crystal & functional & remark & n-type SBH [eV] \\
\hline
1L WSe2 in contact with 1T-TaSe2 & ML-r2SCAN+rVV10 with HSE06 band edges & this method failed a lab check & 1.4 \\
1L BiOCl in contact with RuO2(110) & ML-r2SCAN+rVV10 with HSE06 band edges & this method failed a lab check & 0.5 \\
monolayer PbI2 on Ir(111) & ML-r2SCAN+rVV10 with HSE06 band edges & this method failed a lab check & 0.4 \\
1L ZrSe3 in contact with CoSi2(110) & ML-r2SCAN+rVV10 with HSE06 band edges & this method failed a lab check & 0.3 \\
1L SnO in contact with VTe2 & ML-r2SCAN+rVV10 with HSE06 band edges & this method failed a lab check & 2.5 \\
1L InSe in contact with Ag(100) & ML-r2SCAN+rVV10 with HSE06 band edges & this method failed a lab check & 0.1 \\
1L SnSe2 in contact with TiSe2 & ML-r2SCAN+rVV10 with HSE06 band edges & this method failed a lab check & 0.4 \\
1L arsenene in contact with ZrSiS & ML-r2SCAN+rVV10 with HSE06 band edges & this method failed a lab check & 1.3 \\